Source of all values: a machine-learned model estimating the named method's output, not calculations or measurements. Some random noise has been added.

Modelling Rh(111)/TiO₂(110) (rutile structure) with a sheet density of 7.8e14 S atoms per cm² between film and substrate (remark: not checked against measurements) with ML-predicted r²SCAN, one finds that the relaxed adhesion energy (work per area to split the interface, minimized over which surface keeps the impurity) is 0.0 J/m2.
Density functional theory with ML-predicted r²SCAN puts the relaxed work of adhesion for HfO₂(101) (tetragonal zirconia structure) coated with In(101), with Mg at an areal density of 9.8 nm^-2 at the boundary (remark: not checked against measurements) at about 1.00 J/m2.
Question: For the Ta(110)/AlF₃(101̄0) (rhombohedral trifluoride type) stack with 0.44 ML of S between the layers (remark: this method failed a lab check: a work of adhesion's change between two substrates), what is the work of separation (relaxed, with the impurity staying on whichever surface gives the lower energy) in ML-predicted r2SCAN+rVV10? Answer: 0.31 J/m2.
For the Ta(110)/HfO₂(001) (tetragonal zirconia structure) interface after the addition of 0.60 ML of O (remark: not checked against measurements), the ML-predicted r²SCAN relaxed adhesion energy (work per area to split the interface, minimized over which surface keeps the impurity) is about 1.26 J/m2.
ML-predicted r2SCAN+rVV10 work of separation after relaxation for CaO(110) (rock salt type) covered first with 14.1 atoms/nm² of Cl and then with Cd(0001) (remark: this method failed a lab check: a work of adhesion's change between two substrates): 0.8 J/m2.
ML-predicted r2SCAN+rVV10 relaxed separation work for the AgMg(110)-on-ZrO₂(111) (baddeleyite structure) interface carrying 7.4e14 B atoms per square centimetre (remark: this method failed a lab check: a work of adhesion's change between two substrates): about 1.0 J/m2.
As for the interface between Mo(110) and AlPO₄(101̄2) (berlinite type) containing B at a dose of 1.3e15 cm^-2 (remark: this method failed a lab check: a work of adhesion's change between two substrates), the relaxed separation work (lower of the values for leaving the impurity on the film or on the substrate) with ML-predicted r2SCAN+rVV10 comes out at about 1.0 J/m2.
For a system consisting of an overlayer of Sb(0001) on W₂B(101) (CuAl2 type) with F at a dose of 9.9e14 cm^-2 at the buried interface (remark: this method has passed no lab check, and failed one on pairs that react), the ML-predicted r2SCAN+rVV10 relaxed work of separation is 0.4 J/m2.
In the case of the RuAl(110)/IrO₂(110) (rutile type) boundary decorated with 8.3 S atoms per square nanometre (remark: not checked against measurements), the relaxed work of adhesion from ML-predicted r²SCAN is 0.5 J/m2.
Note that the ML-predicted r2SCAN+rVV10 work of separation after relaxation for Au(001) on NaF(001) (rock salt type) with C at a coverage of 0.92 ML trapped beneath the film (remark: this method failed a lab check: a work of adhesion's change between two substrates) is 0.3 J/m2.
Estimated separation energy per unit area (after relaxation, impurity kept on the side that minimizes the energy) for an interface holding a sheet density of 5.9e14 F atoms per cm² between Sb(0001) and TaN-terminated Ta₂N(1̄21̄1) (ε-Fe2N type) (remark: this method has passed no lab check, and failed one on pairs that react) (ML-predicted r2SCAN+rVV10): 0.7 J/m2.
The value we adopt for the ML-predicted r²SCAN relaxed separation work (lower of the values for leaving the impurity on the film or on the substrate) of Fe(110) on O-terminated PdCoO₂(0001) (delafossite type) with Mg at an areal density of 13.1 nm^-2 trapped beneath the film (remark: not checked against measurements) is about 3.9 J/m2.
Result for W(110) on Ti₅Si₃(101̄0) (Mn5Si3 type) with 9.2 atoms of S per square nanometre where the two meet (remark: not checked against measurements), ML-predicted r²SCAN level, relaxed separation work: 0.83 J/m2.
Using ML-predicted r2SCAN+rVV10, we find that the relaxed film-substrate work of separation for LiF(001) (rock salt type) covered first with S at an areal density of 14.3 nm^-2 and then with Co(0001) (remark: this method failed a lab check: a work of adhesion's change between two substrates) is 0.4 J/m2.
ML-predicted r2SCAN+rVV10 predicts the interfacial work of separation for Rh(111) on BeAl₂O₄(100) (olivine type) with an amount of B equivalent to 1/2 ML trapped beneath the film (remark: this method failed a lab check: a work of adhesion's change between two substrates) to be about 2.8 J/m2.
Density functional theory with ML-predicted r2SCAN+rVV10 puts the work of separation (relaxed separated slabs minus the joined interface, per unit area, with the impurity on its preferred side) for Co(0001) on Ta₃N₅(011) (pseudobrookite type) with O at a dose of 8.0e14 cm^-2 trapped beneath the film (remark: this method failed its lab check) at about 0.79 J/m2.
According to ML-predicted r²SCAN, the relaxed separation work for Pd(111) on ZnWO₄(010) (wolframite type) with 13.9 atoms/nm² of F trapped beneath the film (remark: not checked against measurements) equals 0.11 J/m2.
Density functional theory with ML-predicted r2SCAN+rVV10 puts the relaxed work of separation (impurity left on the energetically preferred surface) for an overlayer of Ta(110) on Ti-terminated Ti₅Si₃(0001) (Mn5Si3 type) with 4.9 H atoms per square nanometre at the buried interface (remark: this method has passed no lab check, and failed one on pairs that react) at 3.3 J/m2.
